{"formula": "amorphous Ge0.53As0.06Se0.41", "xc": "ML-r²SCAN", "remark": "a learned potential made the glass", "static dielectric constant": 21}
{"formula": "amorphous YSiOxNy (Y:Si = 61:39, O:N = 88:12)", "xc": "ML-r²SCAN", "remark": "a learned potential made the glass", "static dielectric constant": 14}
{"formula": "amorphous Te0.83Ti0.14Ta0.03O2.015", "xc": "ML-r²SCAN", "remark": "a learned potential made the glass", "static dielectric constant": 24}
{"formula": "amorphous Si71Zr29 oxide", "xc": "ML-r²SCAN", "remark": "a learned potential made the glass", "static dielectric constant": 6.6}
{"formula": "amorphous In0.79Ga0.11Si0.1O1.55", "xc": "ML-r²SCAN", "remark": "a learned potential made the glass", "static dielectric constant": 15}
{"formula": "amorphous As0.35Se0.13S0.52", "xc": "ML-r²SCAN", "remark": "a learned potential made the glass", "static dielectric constant": 9}
{"formula": "amorphous Zr43Si41Li16 oxide", "xc": "ML-r²SCAN", "remark": "a learned potential made the glass", "static dielectric constant": 11}
{"formula": "amorphous B0.45Ba0.27P0.15Y0.13O1.515", "xc": "ML-r²SCAN", "remark": "a learned potential made the glass", "static dielectric constant": 9}
{"formula": "amorphous Ag0.33Se0.67", "xc": "ML-r²SCAN", "remark": "a learned potential made the glass", "static dielectric constant": 21}
{"formula": "amorphous HfTeBiOxNy (Hf:Te:Bi = 56:25:19, O:N = 70:30)", "xc": "ML-r²SCAN", "remark": "a learned potential made the glass", "static dielectric constant": 23}
{"formula": "amorphous Hf0.44Al0.39Zr0.17O1.805", "xc": "ML-r²SCAN", "remark": "a learned potential made the glass", "static dielectric constant": 16}
{"formula": "amorphous Si37Ga22Se25Te16", "xc": "ML-r²SCAN", "remark": "a learned potential made the glass", "static dielectric constant": 13}
{"formula": "amorphous Hf0.8W0.1Si0.1O2.1", "xc": "ML-r²SCAN", "remark": "a learned potential made the glass", "static dielectric constant": 16}
{"formula": "amorphous Al0.65Sr0.2Ti0.15O1.475", "xc": "ML-r²SCAN", "remark": "a learned potential made the glass", "static dielectric constant": 11}
{"formula": "amorphous La31Si29Mo26Hf14 oxide", "xc": "ML-r²SCAN", "remark": "a learned potential made the glass", "static dielectric constant": 14}
{"formula": "amorphous Si0.62Al0.25Li0.13O1.68", "xc": "ML-r²SCAN", "remark": "a learned potential made the glass", "static dielectric constant": 5.1}
{"formula": "amorphous Ti27In17Se56", "xc": "ML-r²SCAN", "remark": "a learned potential made the glass", "static dielectric constant": 25}
{"formula": "amorphous SiBGaMgOxNy (Si:B:Ga:Mg = 61:27:7:5, O:N = 60:40)", "xc": "ML-r²SCAN", "remark": "a learned potential made the glass", "static dielectric constant": 5.8}
{"formula": "amorphous N96S4 oxide", "xc": "ML-r²SCAN", "remark": "a learned potential made the glass", "static dielectric constant": 7.2}
{"formula": "amorphous ZrYOxNy (Zr:Y = 89:11, O:N = 50:50)", "xc": "ML-r²SCAN", "remark": "a learned potential made the glass", "static dielectric constant": 28}
{"formula": "amorphous Fe77Na23 oxide", "xc": "ML-r²SCAN", "remark": "a learned potential made the glass", "static dielectric constant": 13}
{"formula": "amorphous Ge0.35Sb0.05Te0.6", "xc": "ML-r²SCAN", "remark": "a learned potential made the glass", "static dielectric constant": 33}
{"formula": "amorphous Al0.79Zr0.14Ta0.07O1.64", "xc": "ML-r²SCAN", "remark": "a learned potential made the glass", "static dielectric constant": 11}
{"formula": "amorphous Ta55Lu45 oxynitride with 63% N", "xc": "ML-r²SCAN", "remark": "a learned potential made the glass", "static dielectric constant": 23}
{"formula": "amorphous Zr0.41Sn0.29Si0.23La0.07O1.965", "xc": "ML-r²SCAN", "remark": "a learned potential made the glass", "static dielectric constant": 15}
{"formula": "amorphous Hf0.44Al0.32Ta0.13Si0.11O1.905", "xc": "ML-r²SCAN", "remark": "a learned potential made the glass", "static dielectric constant": 13}
{"formula": "amorphous C-Si-H-B (28 at.% Si, 12 at.% H and 6 at.% B, balance C, ρ = 2.181 g/cm³)", "xc": "ML-r²SCAN", "remark": "a learned potential made the glass", "static dielectric constant": 10}
{"formula": "amorphous Si-H (9 at.% H, balance Si, ρ = 2.199 g/cm³)", "xc": "ML-r²SCAN", "remark": "a learned potential made the glass", "static dielectric constant": 15}
{"formula": "amorphous Ga44Te34Se22", "xc": "ML-r²SCAN", "remark": "a learned potential made the glass", "static dielectric constant": 14}
{"formula": "amorphous Zn0.72In0.15W0.13O1.335", "xc": "ML-r²SCAN", "remark": "a learned potential made the glass", "static dielectric constant": 15}
{"formula": "amorphous Sb31Se66S3", "xc": "ML-r²SCAN", "remark": "a learned potential made the glass", "static dielectric constant": 24}
{"formula": "amorphous Si0.81B0.1Mg0.09O1.86", "xc": "ML-r²SCAN", "remark": "a learned potential made the glass", "static dielectric constant": 4.2}